Values estimated by a neural network for materials that may not exist:

When InCo4Zn8 in I4/mmm, #139 is calculated with ML-DFT-r2SCAN, the log moment slope with log volume is 0.86.

We ran ML-DFT-r2SCAN on Cu2AsTiS4 in P2/m and found that its spin polarisation at Fermi level is 39 %.

We ran ML-DFT-HSE06 on RhHgBr5 in P21 and found that its estimated least direct gap is 2.49 eV.

When Hf5AlCu5Bi in I-4m2, #119 is calculated with ML-DFT-r2SCAN, the estimated band gap with spin-orbit coupling is 0.00 eV.

When CaIrZn2Al in Imm2, #44 is calculated with ML-DFT-r2SCAN, the resistivity times mean free path along best axis is 10.7 ×10⁻¹⁶ Ω m².

When B5H5Cs in Pnma, #62 is calculated with ML-r²SCAN+rVV10, the elastic constant (C66) is 5.6 GPa.

We ran ML-DFT-r2SCAN on Ta4Si62Ni2SnPt3 in R3m, #160 and found that its magnetisation is 0.011 T.

When NaSmMgWO6 in P2_1, #4 (for T = 300 K) is calculated with ML-r²SCAN+U, the frequency below which heat is carried (50%) is 52.2 cm-1.